{"formula": "MoNi4 deposited on BP (001)", "xc": "ML-r²SCAN with HSE06 band edges", "remark": "this method failed a lab check", "Schottky barrier height for electrons [eV]": 1.33}
{"formula": "LaGe deposited on InP (001)", "xc": "ML-r²SCAN with HSE06 band edges", "remark": "this method failed a lab check", "Schottky barrier height for electrons [eV]": 0.04}
{"formula": "Ti3AlC2 deposited on CdS (0001)", "xc": "ML-r²SCAN with HSE06 band edges", "remark": "this method failed a lab check", "Schottky barrier height for electrons [eV]": -0.15}
{"formula": "Ti3Ir deposited on c-BN (110)", "xc": "ML-r²SCAN with HSE06 band edges", "remark": "this method failed a lab check", "Schottky barrier height for electrons [eV]": 3.25}
{"formula": "ScPd3 deposited on AlN (0001)", "xc": "ML-r²SCAN with HSE06 band edges", "remark": "this method failed a lab check", "Schottky barrier height for electrons [eV]": 2.97}
{"formula": "Fe3Ge deposited on AlN (0001)", "xc": "ML-r²SCAN with HSE06 band edges", "remark": "this method failed a lab check", "Schottky barrier height for electrons [eV]": 2.39}
{"formula": "ZrPt3 deposited on AlN (0001)", "xc": "ML-r²SCAN with HSE06 band edges", "remark": "this method failed a lab check", "Schottky barrier height for electrons [eV]": 3.12}
{"formula": "AuIn2 on 4H-SiC(000-1)", "xc": "ML-r²SCAN with HSE06 band edges", "remark": "this method failed a lab check", "Schottky barrier height for electrons [eV]": 2.32}
{"formula": "Pt3Te4 deposited on GaN (000-1)", "xc": "ML-r²SCAN with HSE06 band edges", "remark": "this method failed a lab check", "Schottky barrier height for electrons [eV]": 2.48}
{"formula": "PdH deposited on H-terminated diamond (001)", "xc": "ML-r²SCAN with HSE06 band edges", "remark": "this method failed a lab check", "Schottky barrier height for electrons [eV]": 4.88}
{"formula": "VB2 deposited on c-BN (001)", "xc": "ML-r²SCAN with HSE06 band edges", "remark": "this method failed a lab check", "Schottky barrier height for electrons [eV]": 2.84}
{"formula": "ScZn deposited on AlGaN2 (000-1)", "xc": "ML-r²SCAN with HSE06 band edges", "remark": "this method failed a lab check", "Schottky barrier height for electrons [eV]": 1.32}
{"formula": "Co deposited on GaN (000-1)", "xc": "ML-r²SCAN with HSE06 band edges", "remark": "this method failed a lab check", "Schottky barrier height for electrons [eV]": 1.12}
{"formula": "ZrRu deposited on 3C-SiC (001)", "xc": "ML-r²SCAN with HSE06 band edges", "remark": "this method failed a lab check", "Schottky barrier height for electrons [eV]": 0.43}
{"formula": "Sc2Sb deposited on AlGaN2 (0001)", "xc": "ML-r²SCAN with HSE06 band edges", "remark": "this method failed a lab check", "Schottky barrier height for electrons [eV]": 0.92}
{"formula": "Hf5Si3 deposited on H-terminated diamond (111)", "xc": "ML-r²SCAN with HSE06 band edges", "remark": "this method failed a lab check", "Schottky barrier height for electrons [eV]": 4.72}
{"formula": "ScNiSi on Si(110), with segregated Sr", "xc": "ML-r²SCAN with HSE06 band edges", "remark": "this method failed a lab check", "Schottky barrier height for electrons [eV]": 0.33}
{"formula": "V3Sn on c-BN(110)", "xc": "ML-r²SCAN with HSE06 band edges", "remark": "this method failed a lab check", "Schottky barrier height for electrons [eV]": 3.09}
{"formula": "ScCu on Ge(001)", "xc": "ML-r²SCAN with HSE06 band edges", "remark": "this method failed a lab check", "Schottky barrier height for electrons [eV]": 0.23}
{"formula": "Er deposited on ZnO (0001)", "xc": "ML-r²SCAN with HSE06 band edges", "remark": "this method failed a lab check; 4f levels left out", "Schottky barrier height for electrons [eV]": 0.12}
{"formula": "Au3Cu deposited on Ge (110)", "xc": "ML-r²SCAN with HSE06 band edges", "remark": "this method failed a lab check", "Schottky barrier height for electrons [eV]": 0.64}
{"formula": "IrGe on N-terminated diamond(110)", "xc": "ML-r²SCAN with HSE06 band edges", "remark": "this method failed a lab check", "Schottky barrier height for electrons [eV]": 2.52}
{"formula": "BaSi6 deposited on Si (001), with interfacial N", "xc": "ML-r²SCAN with HSE06 band edges", "remark": "this method failed a lab check", "Schottky barrier height for electrons [eV]": 0.58}
{"formula": "ScNi2 on Si(001), with segregated Zr", "xc": "ML-r²SCAN with HSE06 band edges", "remark": "this method failed a lab check", "Schottky barrier height for electrons [eV]": 0.31}